Crystal  Space group  System  Method  Remark  Result
CsKTe  P4/nmm  potassium interstitial, growth conditions giving the lowest defect formation energy  ML-r2SCAN+rVV10 with HSE06 band edges  further charges may be stable  formation energy with the Fermi level at midgap -0.1 eV
InSb(100) [F-43m]/Tb(0001) [P63/mmc] interface  -  -  ML-r2SCAN+rVV10  this method failed a lab check  separation work 2.4 J m⁻²
PdTiTe5  C2/c  -  ML-r2SCAN+rVV10  -  shear modulus 16 GPa
Y2Sc13CuS13  P-3m1  -  ML-r²SCAN  -  Drude plasma energy ħΩ_p 3.1 eV